This document contains no calculations or measurements, only machine-learned estimates of what each named method would give. Some random noise has been added.

The defect binding energy (pair and separate parts all uncharged, positive means bound) for an extra Fe atom between lattice sites directly beside the Fe_i defect in silicon, according to ML-estimated HSE06, is 1.1 eV.
Applied to substitutional Ba on the Ge site as a nearest neighbour of a single Zr interstitial in Ge, ML-estimated HSE06 gives the neutral binding energy (referenced to the two isolated neutral defects, positive if pairing is favoured) as 2.7 eV.
System: substitutional Ba on the Ge site directly beside vanadium occupying one Si site in SiGe, ordered as zinc blende (the real alloy is random) (remark: all defects neutral); functional: ML-estimated HSE06; pair binding energy: 3.0 eV.
The ML-estimated HSE06 prediction for the defect-defect binding energy of an extra Au atom between lattice sites next to the Pd_Si substitutional defect in SiGe (remark: all defects neutral) is 1.5 eV.
The short answer is that the ML-estimated HSE06 pair binding energy (energy of the isolated neutral defects minus that of the neutral pair) for an interstitial Al atom and the P_Ge substitutional defect side by side in Ge (Fd-3m) is 0.9 eV.
